solid solution of lithium in palladium at a temperature of 600 K by ML-r²SCAN => free energy of segregation to grain boundaries -0.02 eV
Ta3V3Ir2 (P-3m1) by ML-r²SCAN => plasma frequency 3.82 eV
AlNbMoO7 (Pnma), Nb on Mo's site, in the growth that favours it most by ML-r²SCAN with HSE06 band edges (remark: further charges may be stable) => formation energy with Fermi level in mid gap 2.25 eV
Cs2Nb3F9 (P-1) by ML-r²SCAN => electronic permittivity by r2SCAN 2.78
amorphous As18Ge4Se78 by ML-r²SCAN with HSE06's shift (remark: a learned potential made the glass; this method failed a lab check) => estimated Tauc gap 1.56 eV
Ca4FeO6 (R-3c), (01-15) surface plane by ML-r²SCAN => surface energy 1.06 J/m²
monolayer HfS2 on Pt3Sn(111) by ML-r²SCAN+rVV10 with HSE06 band edges (remark: this method failed a lab check) => electron barrier 0.44 eV
W84Ni7Nb9 amorphous alloy (2.483 g/cc) by ML-r²SCAN (remark: a learned potential made the glass) => static dielectric constant 17.4
amorphous 72Bi2O3–28La2O3 (mol%) by ML-r²SCAN with HSE06's shift (remark: a learned potential made the glass; this method failed a lab check) => estimated Tauc gap 3.06 eV
4H-SiC(0001) contacted by Ti2Pd3 by ML-r²SCAN => interface energy 1.51 J/m²
SrO (strontium oxide) (Cmce), (201) surface plane, from the bulk band edges by ML-r²SCAN+rVV10 => ionization potential 3.69 eV
Ca3Cu11Si6Pt9 (R3m), (11-20) surface plane by ML-r²SCAN => work function 4.20 eV
BaLa2PtO5 (P4/mbm), (101) surface plane, from the bulk band edges by ML-HSE06 => ionization potential 4.44 eV
KBi3Se5 (C2/m) by ML-r²SCAN+rVV10 => static permittivity 64.1
ordered Ba0.75Ca0.25O (Cmmm) by ML-r²SCAN => hole mass 1.05 m_e
CoNi2Pd (P4/mmm), (101) surface plane by ML-r²SCAN => work function 4.63 eV
V4I2O15 (P1) by ML-r²SCAN and r²SCAN+rVV10 => static permittivity 23.1
spinel zinc thioaluminate, absolute temperature 300 K by ML-r²SCAN => isotopically pure lattice thermal conductivity 12.3 W/(m K)
Im-3m W(100) on R-3c GaBO3(10-11) by ML-r²SCAN+rVV10 with HSE06 band edges (remark: this method failed a lab check) => electron barrier 1.74 eV
CuGe6Rh3S6 (Pca2_1) by ML-r²SCAN => estimated band gap 0.33 eV
K3Rb3P4N18 (Pbcn) by an ML model of an optimally tuned hybrid with spin-orbit coupling => estimated band gap 6.58 eV
Ag2Zn3O4 (P1) by ML-r²SCAN => shear modulus 19.1 GPa
amorphous 81.6HfO2–11.7Ta2O5–6.7ZrO2 (mol%) by ML-r²SCAN with HSE06's shift (remark: a learned potential made the glass; this method failed a lab check) => estimated Tauc gap 4.98 eV
olivine-type LiScGeO4 by ML-r²SCAN => hole mass 2.93 m_e
Bi4CoS7 (C2/m) by ML-r²SCAN => shear modulus 20.9 GPa
La7DyCd8NiPd7 (Amm2) by ML-r²SCAN => energy of formation -0.67 eV per atom
FrLiZnS2 (I-4m2) by ML-HSE06 => electronic permittivity 4.25
ThNbSi (P4/nmm), (001) surface plane by an ML model of the study of adsorption in HSE06+D4 (starting from r²SCAN's structures) => adsorption energy of O by HSE06+D4 -2.47 eV
Sr2Bi2O5 (P21/m), Sn on O's site by ML-r²SCAN with HSE06 band edges (remark: further charges may be stable) => transition level above valence band (+1/0) 2.03 eV
amorphous 88.3SiO2–11.7Ta2O5 (mol%) by ML-HSE06 (remark: a learned potential made the glass) => estimated gap with tail states 5.49 eV
Ca5Lu3Fe8Ge15 (Fmm2) by ML-r²SCAN => bulk modulus 78 GPa
Sm2In8Ge3Rh4Au2 (P31m) by ML-r²SCAN => energy of formation -0.53 eV per atom